Estimates from a network trained on simulations for real and hypothetical materials.

When a Cu_Y center in PuYCuSe3 (space group Cmcm, no. 63) (under the most favorable growth conditions for the defect) is calculated with ML-r2SCAN+rVV10 with HSE06 band edges (remark: further charges may be stable), the defect formation energy of the +2 charge state for EF at the valence band edge is 1.87 eV.